Calculated results with some random noise added

## InP, Va_{P}-Va_{In} complex
approximate HSE results
(-2/0) charge transition level above the VBM: 1.35 eV